Machine-learning estimates, not calculations

| Formula | System | Theory | Remark | Result |
|---|---|---|---|---|
| monoclinic HfO2 | Fe_Hf-N_O associate | ML-HSE06 hybrid DFT | - | binding energy (positive if they attract) (Fe_Hf(-1) + N_O(+4) → Fe_Hf–N_O(+3)) 2.15 eV |
| zinc blende SiC | C_Si-La_C associate | surrogate HSE06 hybrid DFT | shallow levels aren't counted | transition level above valence band (0/-1) 2.03 eV |